YLaTe3 (space group P2_1/m, monoclinic), at 300 kelvin by ML-r²SCAN+rVV10 => frequency ω at which the normalized cumulative κL reaches 50% 35 1/cm
TiGe3O8 (space group Immm, orthorhombic), at 300 kelvin by ML-r²SCAN => frequency ω at which the normalized cumulative κL reaches 50% 114 1/cm
GaGeMoO6 (space group P42nm), at 300 K by ML-r²SCAN+U => frequency ω at which the normalized cumulative κL reaches 50% 96 1/cm
MnSb2SnO7 (space group P-1, triclinic), at 300 kelvin by ML-r²SCAN+U => frequency ω at which the normalized cumulative κL reaches 50% 50 1/cm
Rb3OsH7 (space group P4_2/mnm, tetragonal), at 300 kelvin by ML-r²SCAN => frequency ω at which the normalized cumulative κL reaches 50% 34 1/cm
Ba3SrSb2O9 (space group P-1), at 300 K by ML-r²SCAN => frequency ω at which the normalized cumulative κL reaches 50% 63 1/cm
Ag2ZnSiSe4 (space group I-42m, tetragonal), at 300 kelvin by ML-r²SCAN => frequency ω at which the normalized cumulative κL reaches 50% 42 1/cm
Na2AuF5 (space group C2/c), at 300 K by ML-r²SCAN+U => frequency ω at which the normalized cumulative κL reaches 50% 38 1/cm
K2Gd3IF14 (space group C2/m, monoclinic), at 300 kelvin by ML-r²SCAN => frequency ω at which the normalized cumulative κL reaches 50% 42 1/cm
Ca5Cr3O12Br (space group P6_3, hexagonal), at 300 kelvin by ML-r²SCAN+U => frequency ω at which the normalized cumulative κL reaches 50% 46 1/cm
Ba8SrSb6 (space group R-3, rhombohedral), at 300 kelvin by ML-r²SCAN+rVV10 => frequency ω at which the normalized cumulative κL reaches 50% 24 1/cm
Sr2ZnTeO6 (space group P2_1/c, monoclinic), at 300 kelvin by ML-r²SCAN+U => frequency ω at which the normalized cumulative κL reaches 50% 66 1/cm
RaMgF4 (space group Cmc2_1, orthorhombic), at 300 kelvin by ML-r²SCAN => frequency ω at which the normalized cumulative κL reaches 50% 41 1/cm
TlFeTe2 (space group Fdd2, orthorhombic), at 300 kelvin by ML-r²SCAN+rVV10 => frequency ω at which the normalized cumulative κL reaches 50% 30 1/cm
NaPdRhO4 (space group Imma), at 300 K by ML-r²SCAN => frequency ω at which the normalized cumulative κL reaches 50% 73 1/cm
CsLaZnSe3 (space group Cmcm, orthorhombic), at 300 kelvin by ML-r²SCAN+rVV10 => frequency ω at which the normalized cumulative κL reaches 50% 38 1/cm
Rb4CrCu2OsO12 (space group P1, triclinic), at 300 kelvin by ML-r²SCAN+U => frequency ω at which the normalized cumulative κL reaches 50% 32 1/cm
ytterbium(II) iodide (space group Pbca, orthorhombic), at 300 kelvin by ML-r²SCAN => frequency ω at which the normalized cumulative κL reaches 50% 22 1/cm
K2SrP4O12 (space group Imm2, orthorhombic), at 300 kelvin by ML-r²SCAN => frequency ω at which the normalized cumulative κL reaches 50% 51 1/cm
ZnThSe3 (space group Cmcm, orthorhombic), at 300 kelvin by ML-r²SCAN+rVV10 => frequency ω at which the normalized cumulative κL reaches 50% 37 1/cm
Na2VO2(PO4) (space group Pna2_1, orthorhombic), at 300 kelvin by ML-r²SCAN => frequency ω at which the normalized cumulative κL reaches 50% 48 1/cm
Mg3TeSe2 (space group P321, trigonal), at 300 kelvin by ML-r²SCAN+rVV10 => frequency ω at which the normalized cumulative κL reaches 50% 37 1/cm
Co3Sb4O6F6 (space group R3, rhombohedral), at 300 kelvin by ML-r²SCAN+U => frequency ω at which the normalized cumulative κL reaches 50% 41 1/cm
Ca4Al6O12Se (space group I-43m, cubic), at 300 kelvin by ML-r²SCAN => frequency ω at which the normalized cumulative κL reaches 50% 75 1/cm
BiNiO2F (space group P4mm, tetragonal), at 300 kelvin by ML-r²SCAN+rVV10 => frequency ω at which the normalized cumulative κL reaches 50% 50 1/cm
SrNpTiO6 (space group P-31c, trigonal), at 300 kelvin by ML-r²SCAN+U => frequency ω at which the normalized cumulative κL reaches 50% 51 1/cm
AlZnAg9HgS8 (space group Cm, monoclinic), at 300 kelvin by ML-r²SCAN => frequency ω at which the normalized cumulative κL reaches 50% 28 1/cm
Li3FeCuGe2Se7 (space group Pna2_1, orthorhombic), at 300 kelvin by ML-r²SCAN => frequency ω at which the normalized cumulative κL reaches 50% 29 1/cm
ThGe2O6 (space group P-31m, trigonal), at 300 kelvin by ML-r²SCAN => frequency ω at which the normalized cumulative κL reaches 50% 74 1/cm
Mg3(BS3)2 (space group P2_12_12, orthorhombic), at 300 kelvin by ML-r²SCAN => frequency ω at which the normalized cumulative κL reaches 50% 52 1/cm
Ba2AcAg5S6 (space group C2/m, monoclinic), at 300 kelvin by ML-r²SCAN => frequency ω at which the normalized cumulative κL reaches 50% 29 1/cm
La2O2(O2) (space group C2/m, monoclinic), at 300 kelvin by ML-r²SCAN => frequency ω at which the normalized cumulative κL reaches 50% 68 1/cm